Surrogate-model predictions

{"formula": "hafnium zirconium oxide (HfZrO4)", "sg": "Pc", "case": "Sr at the Hf position adjacent to Al at the Zr position (SrHf–AlZr), alloy in an ordered configuration", "xc": "estimated HSE06", "complex binding energy (Fermi level at the host's own trapped hole's level, energy cost of separating the pair) [eV]": 0.97}